1L tin monoxide supported on purple plague (111)
functional: ML-r2SCAN+rVV10 with HSE06 band edges
remark: this method failed a lab check
electron barrier: 1.6 eV